These calculated values have been blurred a little, so none is exact

According to approximate r2SCAN, Ag atom at an interstitial site carrying total charge +2 in α-Al2O3 (unpaired electrons: 1) has a rate-limiting migration barrier (in all three dimensions) of 2.07 eV. According to approximate r2SCAN, diffusing W interstitials [+3] in GeO2 (P42/mnm) (rutile, unpaired electrons: 1) has a hopping barrier for long-range diffusion (along [0 0 1]) of 2.63 eV.